* B₂O₄Sr (P2₁/c, monoclinic): ML-r²SCAN+D4 E_form -2.98 eV/atom
* amorphous Se-Ge-Si-Ga (29 at.% Ge, 16 at.% Si and 6 at.% Ga, balance Se): an ML model of a learned potential density 4.13 g cm⁻³
* InAlAs₂ (001) with a V₃Ir overlayer: ML-r2SCAN meta-GGA interfacial energy σ 1.25 J/m^2
* B₂Mo₂Rh (Immm, orthorhombic): ML-r2SCAN meta-GGA orientation-averaged linear expansion coefficient α(300 K) 6.2 ppm/K
* PbSe₄Sn₃ (R3m, rhombohedral): ML-HSEsol static dielectric constant κ 63.5
* amorphous Zr40Ti38Nb22 oxide: ML-r²SCAN+rVV10 (remark: a learned potential made the glass) density 4.76 g cm⁻³
* Nb3MnP4 (Pmm2): ML-r²SCAN+rVV10 K0 161 GPa
* amorphous HfO₂ with a crystalline W₃Lu metal gate: ML-r2SCAN meta-GGA (remark: a learned potential made the glass; this method failed a lab check) effective work function (EWF) 3.67 eV
* Li₂Ni₃O₅₀Ti₂₁ (C2, monoclinic), (100) surface plane: ML-r²SCAN+rVV10 ionization potential (IP) 6.97 eV
* Sr3CaSe4 (Cmmm): ML-r2SCAN meta-GGA electron effective mass 0.39 m₀
* FeMn₂Na₈RbSb₄ (I4/mmm, tetragonal), (110) surface plane: ML-r2SCAN meta-GGA H adsorption energy (r2SCAN) -0.06 eV
* AlO(HNO₃)₁₃(XeF₂)₁₆(NO₃)₂(OH)·H₂O (Cm, monoclinic): ML-r²SCAN+D4 estimated band gap 2.21 eV